A fitted model's guesses for known or invented materials

ML-DFT (r2SCAN) run on monoclinic Ca1 Ge1 Hf2 N10 (#4) finished: enthalpy of formation = -0.63 eV atom⁻¹
ML-r2SCAN+rVV10 with HSE06 band edges run on Im-3m Nb (110)/F-43m ZnSe (111)A contact, lattice match 3 (remark: this method failed a lab check) finished: Schottky barrier to the conduction band = 0.77 eV
ML-r2SCAN+rVV10 run on Fm-3m Na2O(111) on I41/amd HfSiO4(110) (remark: this method failed a lab check) finished: ideal work of separation = 0.63 J m⁻²
ML-r2SCAN+U run on CaY2Sb2(PO4)6 (R-3) (remark: without LO-TO splitting) finished: highest phonon wavenumber at q = 0 (without LO–TO splitting) = 1258 cm-1